Estimates, from a fitted model

compound | ML-estimated band-gap energy [eV]
InTl3Se3 = 1.13
La2ScCoO6 (space group Pnma) = 1.97
CoC2(ON)2 = 3.86
ScC6N9 = 4.57
Al0.56In0.03Ga0.082B0.328N = 5.00
Tl2.25Na0.75BO3 = 2.54
Zn4.06GaSn0.94O7 = 3.12
Li7YS5 = 3.71